ML-PBEsol gives tetragonal ordered Sn0.25Ge0.5Si0.25 (I-42d, #122) a shear modulus of 44 GPa.
ML-r2SCAN gives a (01-18) slab of rhombohedral Li5ZnTl (R3m, #160) a work function of 3.3 eV.